Estimated by a model fitted to DFT

Within surrogate HSE06, the Ge_C-Li_i pair in 4H-SiC in P63mc is found to have a complex binding energy for total charge -1 of 0.36 eV.